A fitted model's guesses for materials that may not exist (not first-principles results):

Within ML-r²SCAN+rVV10, Si4H3BF2NaNO4 [Pnma] is found to have an estimated slope of the minimum direct gap vs. ln(V/V_0) of 0.96 eV.
ordered MgSe0.75S0.25 [Pm-3m] was studied in ML-DFT-r2SCAN, where its estimated slope of the minimum direct gap vs. ln(V/V_0) equals -2.19 eV.
Within ML-DFT-r2SCAN, Bi4Ag4SCl8O3 [P-3m1] is found to have an estimated slope of the minimum direct gap vs. ln(V/V_0) of 0.00 eV.
Within ML-DFT-r2SCAN, AlAgTl2F6 [Fm-3m] is found to have an estimated slope of the minimum direct gap vs. ln(V/V_0) of 0.78 eV.
Bi3TlMgCaBa2 [Cmc2_1] was studied in ML-r²SCAN+rVV10, where its estimated slope of the minimum direct gap vs. ln(V/V_0) equals 0.94 eV.
Cr3GaSe5 [C2/m] was studied in ML-DFT-r2SCAN, where its estimated slope of the minimum direct gap vs. ln(V/V_0) equals 0.89 eV.
Within ML-r²SCAN+rVV10, ThGeSe4 [P-42c] is found to have an estimated slope of the minimum direct gap vs. ln(V/V_0) of 1.95 eV.
Within ML-DFT-r2SCAN, PdZnCdO4 [Imma] is found to have an estimated slope of the minimum direct gap vs. ln(V/V_0) of -1.06 eV.